Estimated by a model fitted to DFT

o-HfO2 [Pca21], single Li atom replacing Hf as a nearest neighbour of C occupying one O site by ML-HSE06 -> association energy for C_O(+3) + Li_Hf(-3) → C_O–Li_Hf(0) 3.44 eV
wurtzite GaN, Ge_Ga-Cu_i complex by estimated HSE06 -> binding energy (positive if they attract) (between neutral defects) 0.88 eV
bixbyite In2O3, single Sr atom replacing In and Ca occupying one In site on neighbouring sites by ML-predicted HSE06 -> energy lowering upon pairing, Ca_In(-1) + Sr_In(-1) → Ca_In–Sr_In(-2) -0.43 eV
θ-Al2O3, complex of B on the Al sublattice and a vacant Al site at nearest-neighbour separation by ML-predicted HSE06 -> binding energy of the +2 complex 0.14 eV
diamond-cubic Ge [Fd-3m], V_Ge-C_i pair by ML-estimated HSE06 -> E_B (neutral) 2.72 eV
HfZrO4 [Pc], empty Zr lattice site in the first coordination shell of the Mn-on-Zr substitution, an ordered alloy by ML-HSE06 -> energy gain upon Mn_Zr(-1) + v_Zr(-4) → Mn_Zr–v_Zr(-5) -0.25 eV
zinc-blende GaAs [F-43m], S_As-Sb_Ga pair by estimated HSE06 -> pair binding energy for a Fermi level at the conduction band's bottom 0.37 eV
4H-SiC, Te on C's site next to interstitial Cr by ML-HSE06 -> charge-conserving binding energy for Te_C(0) + Cr_i(+1) → Te_C–Cr_i(+1) 1.02 eV